Approximate values from a learned model (not first-principles results)

Within ML-r2SCAN+rVV10, D0a Cu3Al (100) grown on quartz-type aluminum arsenate (10-12), fit 2 (remark: this method failed a lab check) is found to have a work of separation per unit area of 1.73 J m⁻².

Within ML-r2SCAN+rVV10, bcc chromium (110) grown on tetragonal CoPt (101) (remark: this method failed a lab check) is found to have a work of separation per unit area of 5.05 J m⁻².

hexagonal lead iodide (0001) [4H polytype] grown on D03 LaMg3 (100) was studied in ML-r2SCAN+rVV10 (remark: this method failed a lab check), where its work of separation per unit area equals 0.90 J m⁻².

trigonal titanium diselenide (0001) grown on chalcopyrite CaGeN2 (110) was studied in ML-r2SCAN+rVV10 (remark: this method failed a lab check), where its work of separation per unit area equals 0.46 J m⁻².

Within ML-r2SCAN+rVV10, Im-3m Ra(110) on P63/mmc MoS2(0001) (remark: this method failed a lab check) is found to have a work of separation per unit area of 0.97 J m⁻².

Within ML-r2SCAN+rVV10, I4/mmm Bi2O2Se(101) on Cmcm Ta3N5(001) (remark: this method failed a lab check) is found to have a work of separation per unit area of 1.35 J m⁻².

orthorhombic RbO (011) grown on cubic cadmium selenide (110) was studied in ML-r2SCAN+rVV10 (remark: this method failed a lab check), where its work of separation per unit area equals 0.30 J m⁻².

body-centered cubic niobium (110) grown on cubic lanthanum tristannide (110) was studied in ML-r2SCAN+rVV10 (remark: this method failed a lab check), where its work of separation per unit area equals 2.67 J m⁻².

rhombohedral Sr3P2O8 (01-15) grown on rutile-type cobalt(II) fluoride (110) was studied in ML-r2SCAN+rVV10 (remark: this method failed a lab check), where its work of separation per unit area equals 1.09 J m⁻².

Within ML-r2SCAN+rVV10, triclinic Te3SeO8 (001) grown on orthorhombic YCuS2 (100) (remark: this method failed a lab check) is found to have a work of separation per unit area of 0.44 J m⁻².

stannite-type Cu2CdSnTe4 (101) grown on cubic zirconia (110) was studied in ML-r2SCAN+rVV10 (remark: this method failed a lab check), where its work of separation per unit area equals 0.73 J m⁻².

rutile-type iridium oxide (100) grown on cubic zinc aluminate (111), fit 2 was studied in ML-r2SCAN+rVV10 (remark: this method failed a lab check), where its work of separation per unit area equals 2.13 J m⁻².

Within ML-r2SCAN+rVV10, R-3m Cs2O(0001) on P63/mmc MoSe2(0001), fit 2 (remark: this method failed a lab check) is found to have a work of separation per unit area of 0.38 J m⁻².

Within ML-r2SCAN+rVV10, Pm-3m SrMnO3(100) on P-6m2 WC(10-10) (remark: this method failed a lab check) is found to have a work of separation per unit area of 2.48 J m⁻².

face-centered cubic gold (111) grown on rhombohedral sodium azide (01-12) was studied in ML-r2SCAN+rVV10 (remark: this method failed a lab check), where its work of separation per unit area equals 0.42 J m⁻².

Within ML-r2SCAN+rVV10, cubic zinc aluminate (110) grown on tetragonal NbRu (110) (remark: this method failed a lab check) is found to have a work of separation per unit area of 2.66 J m⁻².

β-MoTe2 (001) grown on C-type lutetium oxide (100) was studied in ML-r2SCAN+rVV10 (remark: this method failed a lab check), where its work of separation per unit area equals 0.67 J m⁻².

P63/mmc Ti(10-11) on P-43m Cu3NbSe4(100) was studied in ML-r2SCAN+rVV10 (remark: this method failed a lab check), where its work of separation per unit area equals 2.54 J m⁻².

hexagonal close-packed osmium (10-10) grown on trigonal CaZn2As2 (10-11) was studied in ML-r2SCAN+rVV10 (remark: this method failed a lab check), where its work of separation per unit area equals 2.30 J m⁻².

Within ML-r2SCAN+rVV10, hexagonal manganese telluride (10-10) grown on hexagonal vanadium aluminum carbide (0001) (remark: this method failed a lab check) is found to have a work of separation per unit area of 2.56 J m⁻².

Within ML-r2SCAN+rVV10, tetragonal barium tungstate (001) grown on monoclinic SrBi2O4 (100) (remark: this method failed a lab check) is found to have a work of separation per unit area of 0.39 J m⁻².

monoclinic SrGa4O7 (100) grown on trigonal bismuth phosphate (10-10) was studied in ML-r2SCAN+rVV10 (remark: this method failed a lab check), where its work of separation per unit area equals 1.34 J m⁻².

Within ML-r2SCAN+rVV10, P4/nmm SrTiN2(001) on R-3m AgInO2(01-12) (remark: this method failed a lab check) is found to have a work of separation per unit area of 1.11 J m⁻².

cubic lithium sulfide (111) grown on tetragonal molybdenum dioxide (100) was studied in ML-r2SCAN+rVV10 (remark: this method failed a lab check), where its work of separation per unit area equals 0.42 J m⁻².